Estimates for ideal, clean interfaces

ML-estimated r2SCAN+rVV10 run on P-6m2 WC(10-10) on P63/mmc CaIn2P2(0001) (remark: this method failed a lab check: work of separation) finished: ideal work of separation (W_sep) = 2.3 J m-2